Estimates from a network trained on simulations for possibly hypothetical materials (not calculations):

When K3Ga6Cl16F8 (Immm) is calculated with ML-DFT-r2SCAN, the E_form (SOC) is -1.96 eV atom⁻¹.
When Mg2RhAu3Zn4 (P-4m2) is calculated with ML-DFT-r2SCAN, the cohesive energy including spin-orbit coupling is 2.89 eV atom⁻¹.